Surrogate-model predictions

BaAg5(0001) on a PdGa(100) substrate by ML-r2SCAN+rVV10 -> work of separation W_sep 1.97 J m⁻²
Be(0001) on B-ended ReB2(0001) (rhenium diboride structure) by ML-r2SCAN+rVV10 (remark: this method has passed no lab check, and failed one on pairs that react) -> work of separation W_sep 2.09 J m⁻²